According to ML-r2SCAN+rVV10, monoclinic Ag2ZnSiS4 (010) with a hexagonal NdGa2 (0001) overlayer (remark: this method failed a lab check) has a work of separation of 1.94 J/m².
At the ML-r2SCAN+rVV10 level, tetragonal SnO2 (100) with a monoclinic CaAl4O7 (11-1) overlayer (remark: this method failed a lab check) shows a work of separation of 1.67 J/m².
At the ML-r2SCAN+rVV10 level, P63/mmc Ti2AlN(0001) on P63/mmc InSe(0001) (remark: this method failed a lab check) shows a work of separation of 2.39 J/m².
According to ML-r2SCAN+rVV10, orthorhombic Cu2ZnSiS4 (010) with a hexagonal GaN (10-10) overlayer (remark: this method failed a lab check) has a work of separation of 0.89 J/m².
At the ML-r2SCAN+rVV10 level, cubic CaO (100) with a tetragonal ThOTe (001) overlayer (remark: this method failed a lab check) shows a work of separation of 0.36 J/m².
According to ML-r2SCAN+rVV10, P42/nmc ZrO2(100) on Pm-3m LuPd(110) (remark: this method failed a lab check) has a work of separation of 2.33 J/m².
At the ML-r2SCAN+rVV10 level, P6/mmm SrPd5(0001) on I4/mmm TiAl3(001) (remark: this method failed a lab check) shows a work of separation of 5.02 J/m².
According to ML-r2SCAN+rVV10, tetragonal Cu2ZnGeS4 (110) with a cubic BaF2 (111) overlayer (remark: this method failed a lab check) has a work of separation of 0.46 J/m².
At the ML-r2SCAN+rVV10 level, P21/c As2Se3(010) on I-42d CdSnP2(100) (remark: this method failed a lab check) shows a work of separation of 0.39 J/m².
According to ML-r2SCAN+rVV10, Im-3m Nb(110) on I-42d CuInS2(101) (remark: this method failed a lab check) has a work of separation of 2.87 J/m².
According to ML-r2SCAN+rVV10, Im-3m Mo(100) on R3c Ag3AsS3(11-20) (remark: this method failed a lab check) has a work of separation of 3.24 J/m².
At the ML-r2SCAN+rVV10 level, orthorhombic TiSi (001) with a monoclinic Bi2O3 (010) overlayer (remark: this method failed a lab check) shows a work of separation of 1.67 J/m².